Values estimated by a neural network for materials that may not exist (not calculations)

Q: What does ML-r²SCAN give for LaPd5 on top of CdZnTe2(001)?
A: The interface energy is -0.2 J/m².